A fitted model's guesses for real and hypothetical materials

ML-r2SCAN+U+rVV10 shifted to the HSE06 gap gives Br6CaPa (space group P-31m) a direct absorption at 589 nm of 0.0 per μm.
ML-r2SCAN shifted to the HSE06 gap predicts that B4Ba3O10Ra (space group P-1) has a direct absorption at 589 nm of 0.0 per μm.
ML-r2SCAN+rVV10 shifted to the HSE06 gap predicts that Ag2Cs2K2S5 (space group Cmc21) has a direct absorption at 589 nm of 0.1 per μm.
ML-r2SCAN+rVV10 shifted to the HSE06 gap gives C17F22N2O2 (space group Cmcm) a direct absorption at 589 nm of 0.0 per μm.
ML-r2SCAN shifted to the HSE06 gap predicts that GdGe3H2O10Rb3 (space group Pnma) has a direct absorption at 589 nm of 0.0 per μm.
ML-r2SCAN shifted to the HSE06 gap predicts that AlRuF6 (space group R-3) has a direct absorption at 589 nm of 0.0 per μm.
ML-r2SCAN+rVV10 shifted to the HSE06 gap gives SrPbSiSe4 (space group P21/m) a direct absorption at 589 nm of 0.0 per μm.
ML-r2SCAN+rVV10 shifted to the HSE06 gap predicts that C12H10O2SrS2 (space group P21/c) has a direct absorption at 589 nm of 0.0 per μm.
ML-r2SCAN+rVV10 shifted to the HSE06 gap predicts that Bi2SeTe2 (space group R3m) has a direct absorption at 589 nm of 58.7 per μm.
ML-r2SCAN+U+rVV10 shifted to the HSE06 gap gives V3SICl6 (space group P3m1) a direct absorption at 589 nm of 1.0 per μm.
ML-r2SCAN+rVV10 shifted to the HSE06 gap gives Al2CaSe4 (space group I422) a direct absorption at 589 nm of 0.0 per μm.
ML-r2SCAN+rVV10 shifted to the HSE06 gap gives B13F2H8O (space group C2/c) a direct absorption at 589 nm of 0.0 per μm.
ML-r2SCAN+rVV10 shifted to the HSE06 gap predicts that olivine-type Mg2Se4Sn has a direct absorption at 589 nm of 0.0 per μm.
ML-r2SCAN shifted to the HSE06 gap gives As2CdCeO8 (space group I-4m2) a direct absorption at 589 nm of 0.0 per μm.
ML-r2SCAN shifted to the HSE06 gap gives Bi2Hf2Li2Na2O9 (space group C2) a direct absorption at 589 nm of 0.0 per μm.
ML-r2SCAN shifted to the HSE06 gap gives BaZr4(PO4)6 (space group R-3) a direct absorption at 589 nm of 0.0 per μm.
ML-r2SCAN shifted to the HSE06 gap predicts that BeGa2S3Te (space group P1) has a direct absorption at 589 nm of 0.0 per μm.
ML-r2SCAN+rVV10 shifted to the HSE06 gap gives PtH5C2TaO3 (space group Cc) a direct absorption at 589 nm of 0.0 per μm.
ML-r2SCAN+rVV10 shifted to the HSE06 gap gives C28H28N2NiO2S4 (space group P-1) a direct absorption at 589 nm of 0.0 per μm.
ML-r2SCAN shifted to the HSE06 gap gives Mo2O9SbTb (space group C2/c) a direct absorption at 589 nm of 0.0 per μm.
ML-r2SCAN+rVV10 shifted to the HSE06 gap predicts that La3Cu3As4 (space group I-43d) has a direct absorption at 589 nm of 45.7 per μm.
ML-r2SCAN+rVV10 shifted to the HSE06 gap gives C18H12FeN6P4 (space group P-1) a direct absorption at 589 nm of 0.0 per μm.
ML-r2SCAN+U shifted to the HSE06 gap predicts that Li4MnO7Si2 (space group Cc) has a direct absorption at 589 nm of 0.0 per μm.
ML-r2SCAN+U shifted to the HSE06 gap gives GeN2O5 (space group Cmc21) a direct absorption at 589 nm of 0.0 per μm.